compound, symmetry, functional, 400–700 nm absorption cross section per volume of a sphere in water in the small-particle limit [μm²/μm³]
Ga1 Mg2 Si2, "I4/mmm, No. 139", ML-r2SCAN, 10.0
Ag1 Al4 Sc1, "P42/mbc, No. 135", ML-r2SCAN, 10.0